Estimates from a network trained on simulations for known or invented materials (not first-principles results)

Task: estimate the ML-DFT-r2SCAN result for Ag3Ta on amorphous SiO2 (remark: a learned potential made the glass).
Answer: work of adhesion Wad for rigid separation 0.2 J/m²

Q: What does ML-DFT-r2SCAN give for Y2ZrN3 (Immm)?
A: The unscreened plasma frequency is 5.2 eV.